Estimated by a model fitted to DFT

crystal; space group; case; method; remark; result
alpha-quartz SiO2; P3221; C on Si's site next to interstitial Li; estimated HSE06; shallow levels aren't counted; transition level above valence band (-1/-2) 7.55 eV
monoclinic HfO2; P21/c; Ca on Hf's site next to Ni on Hf's site; ML-predicted HSE06; shallow levels aren't counted; transition level above valence band (-3/-4) 2.28 eV
fluorite-type calcium difluoride; -; migration of the indium interstitial, charge state +1; ML-predicted r2SCAN; -; migration barrier 1.2 eV
wurtzite GaN; P63mc; Ti on Ga's site next to Y on Ga's site; surrogate HSE06; -; binding energy (positive if they attract) (Ti_Ga(0) + Y_Ga(0) → Ti_Ga–Y_Ga(0)) 0.14 eV
wurtzite aluminium nitride; P6₃mc, hexagonal; Mn(Al)–Na(Al) pair; ML-estimated HSE06; shallow levels aren't counted; transition level above valence band (+2/+1) 0.23 eV
θ-aluminum(III) oxide; -; C(O)–Cuᵢ pair; surrogate HSE06; shallow levels aren't counted; transition level above valence band (+1/0) 3.27 eV
m-zirconium(IV) oxide; -; Mg(Zr)–v(Zr) pair; estimated HSE06; -; binding energy (positive if they attract) (Mg_Zr(0) + v_Zr(0) → Mg_Zr–v_Zr(0)) 1.14 eV
cubic scandium sesquioxide; -; N(O)–P(Sc) pair; estimated HSE06; -; binding energy (positive if they attract) (between neutral defects) 2.57 eV
4H-SiC; P63mc; Cu on C's site next to O on C's site; ML-predicted HSE06; shallow levels aren't counted; transition level above valence band (+1/0) 1.33 eV
c-elemental silicon; -; As(Si)–Mg(Si) pair; ML-HSE06; shallow levels aren't counted; transition level below conduction band (+1/0) 0.98 eV
rutile tin(IV) oxide; -; Ca(Sn)–In(Sn) pair; estimated HSE06; shallow levels aren't counted; transition level above valence band (0/-1) 0.97 eV
bixbyite In2O3; Ia-3; C on O's site next to interstitial Fe; ML-HSE06; -; binding energy (positive if they attract) (Fermi level at mid-gap) -1.68 eV
zircon-type hafnium(IV) silicate; -; Lu(Si)–Y(Hf) pair; estimated HSE06; shallow levels aren't counted; transition level below conduction band (-1/-2) 5.72 eV
β-trisilicon tetranitride; P6₃/m, hexagonal; Lu(Si)–Lu(Si) pair; estimated HSE06; -; binding energy (positive if they attract) (Lu_Si(-1) + Lu_Si(-1) → Lu_Si–Lu_Si(-2)) -0.64 eV
ZrSiO4; I41/amd; I migration by the vacancy mechanism, zircon-type, on O's site, paired with a vacancy of O, charge -1; ML-predicted r2SCAN; -; migration barrier 4.16 eV
rutile GeO2; P42/mnm; Li on Ge's site next to interstitial Mn; estimated HSE06; -; binding energy (positive if they attract) (Li_Ge(-3) + Mn_i(+1) → Li_Ge–Mn_i(-2)) 2.47 eV
tungstenite (tungsten(IV) sulfide); P6₃/mmc, hexagonal; Mo(W)–Niᵢ pair; estimated HSE06; shallow levels aren't counted; transition level above valence band (+1/0) 0.65 eV
anatase titanium dioxide; No. 141; aluminum substitutional on titanium next to a potassium substitutional on titanium; ML-HSE06; -; binding energy (positive if they attract) (Al_Ti(-1) + K_Ti(+1) → Al_Ti–K_Ti(0)) 1.02 eV
zinc-blende GaAs; F-43m; Re on Ga's site next to Te on As's site; estimated HSE06; -; binding energy (positive if they attract) (Re_Ga(0) + Te_As(+1) → Re_Ga–Te_As(+1)) 0.3 eV
ordered Hf₀.₅Zr₀.₅O₂; Pc, monoclinic; Mg(Zr)–Oᵢ pair, ordered alloy structure; ML-estimated HSE06; -; binding energy (positive if they attract) (Mg_Zr(-1) + O_i(+2) → Mg_Zr–O_i(+1)) 1.66 eV
CuAu-type In₀.₅Ga₀.₅As; -; La(In)–Feᵢ pair, ordered alloy structure; surrogate HSE06; -; binding energy (positive if they attract) (Fermi level at the conduction band's bottom) 0.15 eV
zincblende zinc telluride; -; migration of the arsenic interstitial, charge state 0; estimated r2SCAN; -; migration barrier 0.39 eV
sinoite (disilicon dinitride oxide); -; Cd(Si)–v(N) pair; ML-HSE06; -; binding energy (positive if they attract) (Cd_Si(-2) + v_N(+1) → Cd_Si–v_N(-1)) 3.95 eV